ML-r²SCAN with HSE06 band edges gives the zinc interstitial (Zn_i) in CuKTe2 (P42/ncm) (at the chemical potential limit most favorable to the defect) (remark: further charges may be stable) a defect formation enthalpy with the Fermi energy at midgap of 1.90 eV.

ML-r²SCAN with HSE06 band edges gives O vacancy in SrCeO3 (Pnma) (in the growth that favours it most) (remark: further charges may be stable) a defect formation enthalpy with the Fermi energy at midgap of -0.79 eV.

ML-r²SCAN with HSE06 band edges predicts that C on Si's site in MnSi2 (P6222) (in the growth that favours it most) (remark: further charges may be stable) has a defect formation enthalpy with the Fermi energy at midgap of 3.24 eV.

an ML model of the study of a defect (r²SCAN+rVV10, against HSE06's band edges) predicts that interstitial H in NaInTe2 (I4/mcm) (remark: further charges may be stable) has a defect formation energy for a midgap Fermi level, minimized over the allowed atomic chemical potentials of 1.53 eV.

ML-r²SCAN with HSE06 band edges gives Co on Zn's site in SrZnAsF (P4/nmm) (in the growth that favours it most) (remark: further charges may be stable) a defect formation enthalpy with the Fermi energy at midgap of 0.28 eV.

ML-r²SCAN with HSE06 band edges gives strontium replacing calcium (SrCa) in Ca3MgO4 (Pm-3m) (at the chemical potential limit most favorable to the defect) (remark: further charges may be stable) a defect formation enthalpy with the Fermi energy at midgap of 0.44 eV.

an ML model of the study of a defect (r²SCAN, against HSE06's band edges, with one trapped carrier's self-interaction removed) predicts that niobium replacing tungsten (NbW) in O19Sr7W4 (C2/m) (remark: further charges may be stable) has a defect formation energy for a midgap Fermi level, minimized over the allowed atomic chemical potentials of 0.58 eV.

an ML model of the study of a defect (r²SCAN+rVV10, against HSE06's band edges, with one trapped carrier's self-interaction removed) predicts that the iodine interstitial (I_i) in zincblende MgTe (remark: further charges may be stable) has a defect formation energy for a midgap Fermi level, minimized over the allowed atomic chemical potentials of 2.37 eV.